{"compound": "NiZr on amorphous Al2O3", "method": "ML-r2SCAN meta-GGA", "remark": "a learned potential made the glass", "unrelaxed W_ad [J m⁻²]": 2.96}
{"compound": "glassy Ga13Ge21S35Se31", "method": "ML-r2SCAN+D3", "remark": "a learned potential made the glass", "estimated gap without tail states [eV]": 1.85}
{"compound": "HfRu/β-Ga2O3(100)", "method": "ML-r2SCAN meta-GGA", "interfacial energy per unit area (γ_int) [J m⁻²]": -1.83}
{"compound": "Li in hcp Co at 900 K", "method": "ML-r2SCAN meta-GGA", "Gibbs free energy of grain boundary segregation [eV]": -0.19}
{"compound": "Ga0.5625In0.4375P/Ga0.8125Al0.1875As heterojunction (substrate: GaAs(110))", "method": "ML-HSE06 with spin–orbit coupling", "remark": "this method failed a lab check", "VBO (In0.4375Ga0.5625P − Al0.1875Ga0.8125As) [eV]": -0.37}
{"compound": "orthorhombic Cd3Gd2Se2", "space_group": "Amm2, #38", "method": "ML-r2SCAN meta-GGA", "formation energy [eV per atom]": -1.05}
{"compound": "In(101)/MgCO3(10−14)", "method": "ML-r2SCAN+rVV10 with HSE06 band edges", "n-type Schottky barrier height [eV]": 2.35}
{"compound": "amorphous Sb17As17S66", "method": "an ML model of a learned potential", "mass density [g/cc]": 3.35}
{"compound": "chalcopyrite AuInSe2", "system": "Au vacancy diffusion, path: the easiest", "method": "ML-r2SCAN on a learned potential's paths", "migration energy [eV]": 0.59}
{"compound": "Ca5V3O13", "space_group": "P63/m", "method": "ML-r2SCAN+U", "estimated bandgap energy [eV]": 2.07}
{"compound": "triclinic C7H6Cl2O3S", "space_group": "P-1, #2", "method": "ML-r2SCAN+rVV10", "electron effective mass [mₑ]": 5.8}
{"compound": "V3Ir on N-terminated diamond(110)", "method": "ML-r2SCAN with HSE06 band edges", "remark": "this method failed a lab check", "n-type Schottky barrier height [eV]": 2.65}
{"compound": "Cs3V5Hg3As3O23", "space_group": "Fmm2", "method": "ML-HSE06 hybrid DFT", "high-frequency dielectric constant": 3.43}
{"compound": "GaS(0001) (P6_3/mmc)/AlN(0001)A (P6_3mc) stack", "method": "ML-r2SCAN+rVV10 with HSE06 band edges", "VBO (GaS − AlN) [eV]": 1.85}
{"compound": "monoclinic Ba8AuSn2", "space_group": "C2/m, #12", "system": "(31-1) surface plane", "method": "ML-r2SCAN meta-GGA", "workfunction [eV]": 2.34}
{"compound": "tetragonal PrOBr", "space_group": "P4/nmm, #129", "system": "Cl substituting for O", "method": "ML-r2SCAN+rVV10 with HSE06 band edges", "remark": "further charges may be stable; 4f levels left out", "transition level ε(1+/0) measured from the VBM [eV]": 5.21}
{"compound": "glassy As6Ga17Te77", "method": "ML-r2SCAN+D3", "remark": "a learned potential made the glass", "ΔE_f [eV per atom]": -0.05}
{"compound": "glassy Zn0.53Si0.47O1.47", "method": "ML-r2SCAN meta-GGA", "remark": "a learned potential made the glass", "static dielectric constant ε_0": 7.7}
{"compound": "cubic TiMn4Co8Si3", "space_group": "Pm-3m, #221", "system": "(100) surface plane", "method": "ML-r2SCAN meta-GGA", "surface energy σ [J m⁻²]": 2.60}
{"compound": "Mg0.6875Zn0.3125Te/Hg0.75Zn0.25Te heterojunction (substrate: CdTe(001))", "method": "ML-HSE06 with spin–orbit coupling", "remark": "this method failed a lab check", "VBO (Zn0.3125Mg0.6875Te − Zn0.25Hg0.75Te) [eV]": -0.77}
{"compound": "Ir(110)/single-layer InSe contact", "method": "ML-r2SCAN+rVV10", "work per unit area to rigidly separate the interface [J m⁻²]": 2.06}
{"compound": "Mg5Pd", "space_group": "P-62m", "method": "ML-r2SCAN meta-GGA", "bulk modulus [GPa]": 55}
{"compound": "K6Sn3Te4IrPd7", "space_group": "C2/m", "method": "ML-r2SCAN meta-GGA", "intrinsic resistivity at 300 K [μΩ cm]": 69}
{"compound": "monoclinic CuNaW2O8", "space_group": "C2/c, #15", "method": "ML-r2SCAN meta-GGA", "static dielectric constant ε_0": 15.4}